Machine-learning estimates, not calculations

When Pd diffusing interstitially in corundum Al2O3 in No. 167 (1+ charge state) is calculated with surrogate DFT (r2SCAN), the migration barrier is 1.99 eV.
We ran surrogate hybrid DFT (HSE06) on an Al dopant on a Zr site paired with a Zn dopant on a Zr site in baddeleyite (ZrO2) and found that its pairing energy for n-type limit, E_F = E_c (isolated defects minus complex) is -0.03 eV.